Rough figures, taken from calculations and perturbed at random

{"formula": "wurtzite GaN", "case": "single N interstitial and a single Fe atom replacing Ga on neighbouring sites", "xc": "approximate HSE06", "+1/0 charge-state transition energy above the VBM [eV]": 1.41}
{"formula": "HfO2", "sg": "Pca21", "case": "migration of interstitial Co, polar orthorhombic, charge 0, unpaired electrons: 1", "xc": "approximate r2SCAN", "migration barrier (along [0 0 1]) [eV]": 1.87}
{"formula": "zircon-type HfSiO4", "case": "1NN complex of substitutional F on the O site with substitutional F on the O site", "xc": "approximate HSE06", "remark": "F_O–F_O(0) has rearranged away from the named sites; the host may rearrange around F_O–F_O(0)", "+2/0 thermodynamic level (from VBM) [eV]": 4.9}
{"formula": "SiGe", "sg": "F-43m", "case": "Zr_int^0, ordered zinc-blende, unpaired electrons: 2", "xc": "approximate r2SCAN", "energy barrier for diffusion (excluding formation) (in all three dimensions) [eV]": 1.99}
{"formula": "monoclinic Ga2O3", "case": "Li interstitial next to substitutional C on the O site", "xc": "approximate HSE06", "binding energy (positive if they attract) (between neutral defects) [eV]": 0.42}
{"formula": "θ-Al2O3", "case": "Hf on the Al site next to Si replacing an Al atom", "xc": "approximate HSE06", "0/-1 level relative to the VBM [eV]": 6.23}
{"formula": "β-Si3N4", "case": "Mg substituting for Si with Mg on the Si sublattice as its nearest neighbour", "xc": "approximate HSE06", "remark": "Mg_Si–Mg_Si(-4) may not be converged", "binding energy of the -4 complex [eV]": -2.35}
{"formula": "Hf0.5Zr0.5O2 in hafnia's polar orthorhombic form, with Hf and Zr in alternate (001) planes", "case": "nearest-neighbor pair of a missing oxygen atom and nitrogen at an oxygen site", "xc": "approximate HSE06", "remark": "a level of N_O–v_O may be missing", "binding energy for all-neutral constituents [eV]": 2.04}
{"formula": "SiC", "case": "Mn interstitial [+1], 4H", "xc": "approximate r2SCAN", "remark": "The lowest form's or the saddle's largest moves, in the smaller cell and then in HSE06, add up to over 0.8 Å, so HSE06's value is less sure; At the highest saddle the closed shell isn't the lowest electronic state; If the spin changes on the way, to 2 unpaired electrons, the barrier in r2SCAN in the smaller cell could be as low as 3.01 eV; If the spin changes on the way, to 4 unpaired electrons, the barrier in r2SCAN could be as low as 2.41 eV; If the spin changes on the way, to 4 unpaired electrons, the barrier in HSE06 could be as low as 2.28 eV", "migration energy (within the (0 0 1) plane) [eV]": 3.71}
{"formula": "rock-salt MgO", "case": "complex of substitutional Na on the Mg sublattice and the O vacancy", "xc": "approximate HSE06", "binding energy for Na_Mg(-1) + v_O(+1) → Na_Mg–v_O(0) [eV]": 0.85}
{"formula": "ZrO2", "sg": "P21/c", "case": "interstitial Cu diffusion, monoclinic, charge +2, unpaired electrons: 1", "xc": "approximate r2SCAN", "energy barrier for diffusion (excluding formation) (in all three dimensions) [eV]": 2.97}
{"formula": "Cu2O", "sg": "Pn-3m", "case": "P migration by the interstitial mechanism, cuprite, charge +1", "xc": "approximate r2SCAN", "remark": "At the highest saddle the closed shell isn't the lowest electronic state", "activation energy for migration (in all three dimensions) [eV]": 1.3}
{"formula": "wurtzite AlN", "case": "1NN complex of substitutional Be on the Al site with a single B atom replacing Al", "xc": "approximate HSE06", "binding energy at E_F = mid-gap [eV]": -0.31}
{"formula": "hexagonal BN", "case": "complex of a C atom occupying a B site and a V_N vacancy", "xc": "approximate HSE06", "remark": "C_B–v_N can rearrange into a lower defect", "energy gain upon C_B(+1) + v_N(+1) → C_B–v_N(+2) [eV]": -1.45}
{"formula": "CuAu-type InGaAs2", "case": "complex of one Si atom in place of a host Ga atom and Si on the Ga sublattice at nearest-neighbour separation, an ordered alloy", "xc": "approximate HSE06", "remark": "Si_Ga–Si_Ga(+2) can rearrange into a lower defect", "fixed-charge binding energy for Si_Ga(+1) + Si_Ga(+1) → Si_Ga–Si_Ga(+2) [eV]": -0.41}
{"formula": "diamond cubic Si", "sg": "Fd-3m", "case": "Au on Si's site next to interstitial O", "xc": "approximate HSE06", "ε(0/-1) referenced to the valence band edge [eV]": 1.45}